{"formula": "AgLiIn2Se4", "sg": "I-42m, tetragonal", "case": "at 300 K", "xc": "ML-DFT-r2SCAN", "isotopically pure κ_ph [W/m-K]": 2.2}
{"formula": "Ni2NbZn", "sg": "P63/mmc", "xc": "ML-DFT-r2SCAN", "formation energy from the elements [eV per atom]": -0.2}